Y$_2$Ni$_3$Ge$_4$Al (space group No. 115)
functional: ML-r2SCAN meta-GGA
solar absorptivity of the opaque material: 45.5 %